Machine-learning estimates, not calculations

formula; theory; remark; work of separation [J/m²]
P-3m1 dititanium oxide (01-11)/P63/mmc molybdenum diselenide (0001) junction; estimated r2SCAN+rVV10; this method failed a lab check: work of separation; 1.19
P6322 Ni3N(0001) on Pmn21 WTe2(001); estimated r2SCAN+rVV10; -; 1.65
rhodium(111) coating on diamond-type carbon(001); estimated r2SCAN+rVV10; this method failed its lab check; 3.93
Im-3m iron(110)/C2/m Ni3Sn4(20-1) junction; estimated r2SCAN+rVV10; -; 3.43
Pnma SrZrO3(010) on Fm-3m BaS(100); estimated r2SCAN+rVV10; -; 0.72
Pm-3m SrHg(110)/Fm-3m rubidium selenide (111) junction; estimated r2SCAN+rVV10; this method failed a lab check: work of separation; 0.31
P-6m2 tungsten carbide (10-10)/Pm-3m CuAu3(111) junction; estimated r2SCAN+rVV10; -; 2.5
Fm-3m dirhodium phosphide (110)/I4/mmm barium orthoplumbate (110) junction; estimated r2SCAN+rVV10; this method failed a lab check: work of separation; 1.52